Surrogate-model predictions for possibly hypothetical materials (not calculations):

ML-HSE06+SOC run on junction between Ga0.875In0.125Sb and AlSb0.9375As0.0625 grown on Si(001) (remark: this method failed a lab check) finished: hole barrier from the first layer into the second = 0.6 eV
ML-r2SCAN meta-GGA run on tetragonal Ga2 O1 Si1 (101) in I-42d, no. 122 finished: work function = 4.6 eV
ML-r2SCAN meta-GGA run on OsB2–CdS (0001) interface finished: interface energy = 1.6 J/m²
ML-r2SCAN meta-GGA run on rhombohedral Ta2 Zn17 in R-3m, no. 166 finished: energy of formation = 0.0 eV/atom